Estimates, from a fitted model

# ML-estimated transverse sound velocity v_T [m/s]; ML-estimated formation enthalpy [eV per atom]; ML-estimated Debye temperature Θ_D [kelvin]; ML-estimated average volume per atom [Å³ per atom]
Nd0.85Ce0.15Sc0.9Sb [I4/mmm, No. 139] 2416 -1.0 240 27.2
BeGeAsP 3757 -0.28 460 18.45
AuIO 1227 -0.11 140 22.7
S0.2Li0.8 3645 -0.9 480 16.38
Fe2EuAsP [I4/mmm, No. 139] 2630 -0.8 290 17.15
Re3GeS7Br9 1384 -0.47 150 27.7
PPdBr7 1179 -0.43 120 32.0
ZnBr0.1Cl1.9 1691 -1.4 180 25.9
Ti2SiPt [P63/mmc, No. 194] 2680 -0.9 350 15.33